Estimated by a model fitted to DFT

| formula | symmetry | system | method | migration barrier [eV] |
|---|---|---|---|---|
| trigonal GeO2 (germanium dioxide) | P3121 | N hopping between interstitial positions, α-quartz, -3 charge state | ML-DFT-r2SCAN | 1.53 |